# A fitted model's guesses (not calculations)

We ran ML-r2SCAN on BiC2NaO6 (space group C2/m, no. 12) and found that its ionic part of the relative permittivity is 13. When K8Na4P6Zn3 (space group Fm-3m, no. 225) is calculated with ML-r2SCAN and r2SCAN+rVV10, the ionic part of the relative permittivity is 5. We ran ML-r2SCAN+U+rVV10 and HSE06 on RbMnF3 (space group P63cm) and found that its ionic part of the relative permittivity is 6. We ran ML-r2SCAN and r2SCAN+rVV10 on lithium orthothiosilicate (Li4SiS4) (space group Cc, no. 9) and found that its ionic part of the relative permittivity is 4.0. When O3PtZn (space group R3c, no. 161) is calculated with ML-r2SCAN, the ionic part of the relative permittivity is 6. We ran ML-r2SCAN on AgBaO3Tl (space group P2_1/m, no. 11) and found that its ionic part of the relative permittivity is 9. When F6NiPb (space group P-1, no. 2) is calculated with ML-r2SCAN+U and HSE06, the ionic part of the relative permittivity is 3.4. We ran ML-r2SCAN+U and HSE06 on In2Ni2O7 (space group Fd-3m, no. 227) and found that its ionic part of the relative permittivity is 8.